Estimates, from a fitted model

Columns: ML-estimated volume per atom [Å³]; ML-estimated formation enthalpy [eV per atom]; ML-estimated Debye temperature θ_D [K]
Ba₂OSe: 28.5 -2.6 190
BaErF₅: 14.67 -4.3 300
trigonal Co₂Ge₀.₅Si₀.₅ (space group P3̄m1): 11.27 -0.31 450
As₇Nb₉Ni: 16.75 -0.64 390
orthorhombic Br₅C₂H₆TaTe (space group Cmc2₁): 19.55 -0.50 150
Cl₄MnO₁₂: 14.84 -0.25 240
F₂Fe₂OSe₂Sr₂: 17.34 -2.3 270
ClCo₂O₂₅Tc₆V: 15.27 -1.5 300
Al₁₆Pd₃Ta₄: 15.97 -0.43 390
Sb₃Tm₄: 26.5 -1.1 220
O₃PdRbSm: 16.02 -2.2 340
FeIn: 17.48 0.02 280
LiPdScSn: 16.80 -0.9 340
N₇Sn₃: 11.04 0.26 580
CaSe4Yb2: 26.3 -2.0 210
F₅H₄Na: 10.64 -2.0 300